Surrogate-model predictions for materials that may not exist

formula  method  interfacial energy σ [J m⁻²]
film of ZrCo₂ on InAs(001)  ML-r²SCAN  0.42
film of Nb₂Se₃ on AlGaSb₂(110)  ML-r²SCAN  0.57
film of NbPd₃ on GaAs(110)  ML-r²SCAN  0.60
film of TaIr on In₂AsP(001)  ML-r²SCAN  0.97
film of V₃B₂ on GaN(101̄0)  ML-r²SCAN  2.10
film of LaPd₃ on Ge(001)  ML-r²SCAN  -0.02
film of Ti₂Cu₃ on Ga₂AsSb(110)  ML-r²SCAN  0.00
Sn on N-terminated diamond(111)  ML-r²SCAN  3.87
film of TiAl on diamond(111)  ML-r²SCAN  2.36
VN on SiGe(110)  ML-r²SCAN  0.96
film of NbCr₂ on 6H-SiC(0001̄)  ML-r²SCAN  1.84
film of PdGe on CdSe(101̄0)  ML-r²SCAN  0.85
film of PdSi on AlN(0001)  ML-r²SCAN  1.74
film of Ba on GaAs(001)  ML-r²SCAN  -2.39
HfPt3 on ZnTe(001)  ML-r²SCAN  1.29
film of ZrPd₃ on 3C-SiC(001)  ML-r²SCAN  1.60
film of CuAl on InGaP₂(110)  ML-r²SCAN  0.92
film of Tl on AlGaN₂(0001)  ML-r²SCAN  1.60
film of LaIr₅ on ZnO(0001)  ML-r²SCAN  -1.93
film of TiZn₃ on Ge(111)  ML-r²SCAN  0.58
PdSi on 6H-SiC(0001)  ML-r²SCAN  1.59
film of Ti₃SiC₂ on Si(001), with In segregation  ML-r²SCAN  0.88
film of VNi₃ on GaP(001)  ML-r²SCAN  0.60
film of YAu on SiGe(001)  ML-r²SCAN  0.03
film of La₅Si₃ on AlSb(001)  ML-r²SCAN  -0.81
PtGe2 on AlP(110)  ML-r²SCAN  0.81
film of WNi₄ on In₂AsP(001)  ML-r²SCAN  0.39
film of NbNi₃ on F-terminated diamond(001)  ML-r²SCAN  -1.75
film of YGa₂ on 6H-SiC(0001̄)  ML-r²SCAN  1.71
film of LaSi₂ on InAs(001)  ML-r²SCAN  -0.42
film of ScRu on ZnO(101̄0)  ML-r²SCAN  -2.45
Ta3Au on Si(111), with segregated Hf  ML-r²SCAN  0.27